Machine-learning estimates, not calculations

Crystal; Method; Remark; Work of separation [J m⁻²]
Th(111) on a ZrS(001) substrate; surrogate r²SCAN+rVV10; -; 1.6
BaAu₂P₄(001) on a Se(10-10) substrate; surrogate r²SCAN+rVV10; -; 0.4
PtTe₂(0001) on a CaMg₂Bi₂(0001) substrate; surrogate r²SCAN+rVV10; this method failed a lab check: work of separation; 0.5
Be(0001) on a GaAs(111)B substrate; surrogate r²SCAN+rVV10; this method failed a lab check: work of separation; 1.4
Pmmn Ag3Sn(100) on P-6m2 WC(10-10); surrogate r²SCAN+rVV10; -; 2
ScSi(010) on a TiSi(110) substrate; surrogate r²SCAN+rVV10; -; 2.1
P63/mmc Dy(10-11) on I4/mcm W2B(101); surrogate r²SCAN+rVV10; -; 3.8
Hf(0001) on a Li₃NbO₄(110) substrate; surrogate r²SCAN+rVV10; this method failed a lab check: work of separation; 1.6